Estimates for ideal, clean interfaces

## R-3m PtCoO2(01-12) on Pm-3m CsPbF3(110)
estimated r2SCAN+rVV10 results
remark: this method failed a lab check: work of separation
work of separation: 0.75 J m-2

## Fm-3m Co2FeAl(110) on P6422 TaSi2(10-10)
estimated r2SCAN+rVV10 results
work of separation: 3.67 J m-2